Estimates, from a fitted model

# ML-estimated low-frequency dielectric constant; ML-estimated elastic modulus [gigapascals]
Nb$_{2}$Te$_{2}$O$_{9}$, 31.9, 91
Ca$_{5}$Nb$_{4}$O$_{15}$, 39.7, 178
Al7GaP8, 9.9, 123
P21/c MgMnO6Y2, 16.8, 221
Nb2Zn3Br16, 6.6, 18.3
Pnma ScH$_{3}$, 18.5, 141
Zn$_{0.01}$Cd$_{0.99}$As$_{2}$, 17.2, 55
Ce$_{2}$Te$_{7}$S$_{17}$Br$_{2}$, 14.8, 31.2
Al$_{0.63}$B$_{0.37}$N, 9.3, 367
CaLi$_{3}$Ni$_{4}$O$_{12}$, 18.0, 199
FeAg$_{3}$P$_{2}$O$_{8}$, 11.2, 77
Pbca PbH$_{3}$ClO$_{5}$, 11.9, 28.0
LiZnSbO$_{4}$, 10.5, 155
Ca0.3Sr0.7MnO3, 39.5, 223
Ca$_{0.73}$Ba$_{0.27}$MnO$_{3}$, 36.7, 199
Be$_{0.24}$Mg$_{0.76}$O, 9.7, 301
Ni$_{0.3}$N$_{0.7}$, 10.1, 211
P4/nmm SmBrS, 13.1, 45.5
CsTa(PO₄)₂, 12.4, 64
Ag3PSe3, 15.8, 21.6
Ca$_{3}$Zn$_{3}$W$_{2}$O$_{12}$, 20.2, 133
BaY2WO7, 21.2, 165
Na2BaV4O12, 8.9, 56
SmB(BrO₄)₂, 8.7, 57